# Surrogate-model predictions for known or invented materials (not first-principles results)

Calculations on In0.75Al0.25As0.3125P0.125Sb0.5625/Hg0.3125Mg0.6875S0.125Te0.875, (001) orientation, at the in-plane lattice constant of Cd0.1875Mg0.8125Te with ML-HSE06 + spin-orbit coupling (remark: this method failed a lab check) yield a band offset CBM(Hg0.3125Mg0.6875S0.125Te0.875) − CBM(In0.75Al0.25As0.3125P0.125Sb0.5625) of 0.5 eV. With ML-r2SCAN, we obtain for CaLi2O4Si [Pc] an electron effective mass of 0.6 m_0. Calculations on the (0 1 0) Ba14La2MgPb7 surface [Pm] with ML-r2SCAN yield a work function Φ of 2.3 eV. With ML-DD-RSH-CAM with spin-orbit coupling, we obtain for HfMg2O4 [R-3] an estimated Eg of 7.9 eV. With ML-r²SCAN, quasi-harmonic to first order, we obtain for Zn3V2O8 [C2/c] a direction-averaged linear expansion coefficient αL(300 K) computed with the r2SCAN functional of 5 ×10⁻⁶ K⁻¹. Calculations on Cl6HgRb4 [R-3c] with ML-r²SCAN+rVV10 yield an estimated Eg of 3.4 eV. With ML-r²SCAN+U, we obtain for CoLaO8TeW [P42nm] an electron effective mass of 2.7 m_0. Calculations on Cd4O5Se [Cm] with ML-HSE06 yield an estimated Eg of 1.1 eV. With ML-r2SCAN, we obtain for ScPd on top of gallium antimonide (001) an interfacial energy per unit area (γ_int) of 0.2 J/m^2. Calculations on BaSn5Y4 [C2/c] with ML-r²SCAN+rVV10 yield an unscreened plasma frequency of 2.0 eV. Calculations on the (010) surface of CdAlSbS [Pmn21] with ML-r2SCAN yield an IP of 4.9 eV. With ML-r2SCAN, we obtain for a neutral C vacancy defect in C4HfZr4 [P-1] (C-rich conditions) a defect formation enthalpy ΔHf of 2.3 eV. With ML-r²SCAN+U, we obtain for LuFe2S4 [Pm] (remark: without LO-TO splitting) a highest-frequency Γ mode without LO–TO splitting of 382 cm^-1. With ML-GW (G0W0 from r²SCAN), we obtain for DyLiS3Zn [P63] (remark: 4f levels left out) an estimated Eg of 3.9 eV. With ML-PBE0, we obtain for Si4ON5H [Cm] an estimated Eg of 7.0 eV. With ML-r2SCAN, we obtain for a neutral Ba vacancy defect in BaN7Si4Y [P63mc] (Ba-rich conditions) a defect formation enthalpy ΔHf of 7.4 eV.